| formula | functional | remark | result |
|---|---|---|---|
| I41/a CaMoO4(001) on C2/c CaAl4O7(11-1) | ML-r2SCAN+rVV10 with HSE06 band edges | - | valence band step from CaAl4O7 to CaMoO4 -1.19 eV |
| orthorhombic NdRhO3 (011) on top of orthorhombic Cu2CdSiS4 (110) | ML-r2SCAN+rVV10 with HSE06 band edges | 4f levels left out | valence band step from Cu2CdSiS4 to NdRhO3 -0.06 eV |
| tetragonal AgYTe2 (100) on top of rhombohedral AlF3 (01-12) | ML-r2SCAN+rVV10 with HSE06 band edges | - | valence band step from AlF3 to AgYTe2 6.68 eV |
| tetragonal Cu2CdGeTe4 (001) on top of hexagonal SrTa4O11 (10-12) | ML-r2SCAN+rVV10 with HSE06 band edges | - | valence band step from SrTa4O11 to Cu2CdGeTe4 3.05 eV |
| tetragonal ZnAl2Te4 (100) on top of tetragonal AlInAs2 (100) [zincblende (110)] | ML-r2SCAN+rVV10 with HSE06 band edges | - | valence band step from AlInAs2 to ZnAl2Te4 -0.56 eV |
| trigonal Nd2O2S (0001) on top of rhombohedral TlErS2 (0001) | ML-r2SCAN+rVV10 with HSE06 band edges | 4f levels left out | valence band step from TlErS2 to Nd2O2S -1.60 eV |
| cubic ZnAl2O4 (110) on top of cubic ScNiBi (110) | ML-r2SCAN+rVV10 with HSE06 band edges | - | valence band step from ScNiBi to ZnAl2O4 -4.21 eV |
| R-3m NaYS2(0001) on P-3m1 HfS2(0001) | ML-r2SCAN+rVV10 with HSE06 band edges | - | valence band step from HfS2 to NaYS2 1.24 eV |
| cubic PbS (100) on top of tetragonal Bi2OS2 (001), coincidence cell 2 | ML-r2SCAN+rVV10 with HSE06 band edges | - | valence band step from Bi2OS2 to PbS 0.94 eV |
| cubic Mg3P2 (110) on top of orthorhombic GeAsSe (001) | ML-r2SCAN+rVV10 with HSE06 band edges | - | valence band step from GeAsSe to Mg3P2 0.54 eV |
| O (110) [Fd-3m] on top of cubic HfO2 (110) | ML-r2SCAN+rVV10 with HSE06 band edges | - | valence band step from HfO2 to O 0.36 eV |
| cubic BN (110) on top of orthorhombic K2PtS2 (001), coincidence cell 3 | ML-r2SCAN+rVV10 with HSE06 band edges | - | valence band step from K2PtS2 to BN -3.89 eV |